Estimated by a model fitted to DFT

Sr₂TiO₄(001) covered by NiSb(101̄1) by ML-estimated r²SCAN+rVV10 (remark: this method failed a lab check: work of separation) -> work of separation 1.15 J/m²
IrGe(011) covered by WC(112̄0) by ML-estimated r²SCAN+rVV10 -> work of separation 3.34 J/m²
Cs₂TeBr₆(111) covered by Bi(0001) by ML-estimated r²SCAN+rVV10 (remark: this method failed a lab check: work of separation) -> work of separation 0.26 J/m²
HfMo₂(110) covered by W₂B(001) by ML-estimated r²SCAN+rVV10 -> work of separation 5.47 J/m²
Cmcm ScGe2(021) on Fm-3m Co2FeAl(110) by ML-estimated r²SCAN+rVV10 -> work of separation 2.95 J/m²
LuNbO₄(221̄) covered by Pd₂Si(0001) by ML-estimated r²SCAN+rVV10 (remark: this method failed a lab check: work of separation) -> work of separation 1.03 J/m²
Pd(001)/LaScO₃(001) by ML-estimated r²SCAN+rVV10 (remark: this method failed a lab check: a work of adhesion's change between two substrates) -> work of separation 1.6 J/m²
TiIr₃(110) covered by Ti₂InN(0001) by ML-estimated r²SCAN+rVV10 -> work of separation 6.15 J/m²
Ti₂AlN(0001) covered by Co₂MnSi(111) by ML-estimated r²SCAN+rVV10 -> work of separation 4.88 J/m²
Be(101̄0) covered by CuAl₂(110) by ML-estimated r²SCAN+rVV10 -> work of separation 2.48 J/m²
P63/mmc Zr(0001) on Fm-3m NaF(100) by ML-estimated r²SCAN+rVV10 (remark: this method failed a lab check: work of separation) -> work of separation 0.55 J/m²
Fddd RuAl2(001) on R-3m RbHoSe2(10-14) by ML-estimated r²SCAN+rVV10 -> work of separation 1 J/m²
TiSi₂(001) [Fddd] covered by Th(100) by ML-estimated r²SCAN+rVV10 -> work of separation 2.75 J/m²
Cu₂HgGeS₄(103) covered by Ir₂P(110) by ML-estimated r²SCAN+rVV10 (remark: this method failed a lab check: work of separation) -> work of separation 1.57 J/m²
Ru(0001)/Co-ended CoSi(111) by ML-estimated r²SCAN+rVV10 (remark: this method has passed no lab check, and failed one on pairs that react) -> work of separation 4.25 J/m²
Ti₃AlC₂(0001) covered by Mo₃Si(100) by ML-estimated r²SCAN+rVV10 -> work of separation 4.32 J/m²
Fm-3m Co2MnGe(111) on Fm-3m Al(111) by ML-estimated r²SCAN+rVV10 -> work of separation 4.19 J/m²
P-3m1 SiTe2(01-11) on Im-3m Fe(110) by ML-estimated r²SCAN+rVV10 -> work of separation 2.82 J/m²
RuAl₂(111) covered by tetragonal BaTiO₃(100) by ML-estimated r²SCAN+rVV10 -> work of separation 2.01 J/m²
Fe(110) covered by NdSe(100) by ML-estimated r²SCAN+rVV10 -> work of separation 2.17 J/m²
Pt₃Sn(111)/TaN-ended Ta₂N(1̄21̄1) by ML-estimated r²SCAN+rVV10 (remark: this method has passed no lab check, and failed one on pairs that react) -> work of separation 3.87 J/m²
BaSrTi₂O₆(110) [perovskite (100)] covered by ScRh₃(100) by ML-estimated r²SCAN+rVV10 (remark: this method failed a lab check: work of separation) -> work of separation 2.81 J/m²
ThS₂(001) covered by Cr₅B₃(112) by ML-estimated r²SCAN+rVV10 (remark: this method failed a lab check: work of separation) -> work of separation 2.62 J/m²
Pd₃Sn(110) covered by RuB₂(110) by ML-estimated r²SCAN+rVV10 -> work of separation 3.6 J/m²
Pm-3m PrCd(111) on I4/mcm CuAl2(110) by ML-estimated r²SCAN+rVV10 -> work of separation 2.25 J/m²
LaRh₂(100) covered by MnIr(112) by ML-estimated r²SCAN+rVV10 -> work of separation 3.76 J/m²
KErS₂(0001) covered by Ba₂HfS₄(110) by ML-estimated r²SCAN+rVV10 -> work of separation 0.26 J/m²
P-6c2 BaTiSi3O9(0001) on R-3m CdCl2(0001) by ML-estimated r²SCAN+rVV10 -> work of separation 0.47 J/m²
P63/mmc Lu(10-11) on R-3m KLaTe2(10-11) by ML-estimated r²SCAN+rVV10 (remark: this method failed a lab check: work of separation) -> work of separation 0.9 J/m²
CuSe₂(001) covered by Nb₂B₃(010) by ML-estimated r²SCAN+rVV10 -> work of separation 3.34 J/m²
BaPbO₃(110) covered by BaCO₃(001) by ML-estimated r²SCAN+rVV10 -> work of separation 0.83 J/m²
Cu(111)/SnO2-ended BaSnO₃(001) by ML-estimated r²SCAN+rVV10 (remark: this method failed a lab check: a work of adhesion's change between two substrates) -> work of separation 1.54 J/m²